Machine-learning estimates, not calculations

Compound & Theory & Remark & Result \\
\hline
BaO-terminated BaTiO$_{3}$ (001)/Cr (110) interface & estimated r²SCAN+rVV10 & this method failed a lab check: a work of adhesion's change between two substrates & interface separation energy 0.88 J/m^2 \\
Pt(111) on TaN-ended Ta2N(−12−11) (ε-Fe2N structure) & estimated r²SCAN+rVV10 & this method has passed no lab check, and failed one on pairs that react & interface separation energy 5.02 J/m^2 \\
Cu$_{3}$Sn (021)/IrO$_{2}$ (101) & estimated r²SCAN+rVV10 & - & work of separation per unit area 1.99 J/m^2 \\
PdAs$_{2}$ (100)/NbO (100) & estimated r²SCAN+rVV10 & - & work of separation per unit area 3.12 J/m^2 \\
CrSb (10$\bar{1}$0)/Mo$_{2}$B (001) & estimated r²SCAN+rVV10 & - & work of separation per unit area 3.46 J/m^2 \\
Y$_{2}$Ti$_{2}$O$_{7}$ (110)/SrF$_{2}$ (110) & estimated r²SCAN+rVV10 & - & work of separation per unit area 0.77 J/m^2 \\
ZnTe (110)/CsH (110) & estimated r²SCAN+rVV10 & - & work of separation per unit area 1.01 J/m^2 \\
Pnma NiGe(011) on Fm-3m LaS(100) & estimated r²SCAN+rVV10 & - & work of separation per unit area 1.69 J/m^2 \\
Cmcm ScGe2(010) on P21/c Pd7Se2(001) & estimated r²SCAN+rVV10 & - & work of separation per unit area 3.28 J/m^2 \\
AgYTe$_{2}$ (001)/CaTe (100) & estimated r²SCAN+rVV10 & - & work of separation per unit area 0.33 J/m^2 \\
Mg (0001)/InSb (100) & estimated r²SCAN+rVV10 & this method failed a lab check: work of separation & work of separation per unit area 0.9 J/m^2 \\
WSe$_{2}$ (0001)/RbO (001) & estimated r²SCAN+rVV10 & - & work of separation per unit area 0.28 J/m^2 \\
I41md TaP(001) on Fm-3m NdSb(100) & estimated r²SCAN+rVV10 & - & work of separation per unit area 2.81 J/m^2 \\
MnPt (001)/TiSi$_{2}$ (001) (Fddd) & estimated r²SCAN+rVV10 & - & work of separation per unit area 3.65 J/m^2 \\
Cmcm ScGe(001) on Fm-3m MgO(100) & estimated r²SCAN+rVV10 & this method failed a lab check: work of separation & work of separation per unit area 0.63 J/m^2 \\
Hf (0001)/Ag (111) & estimated r²SCAN+rVV10 & - & work of separation per unit area 2.97 J/m^2 \\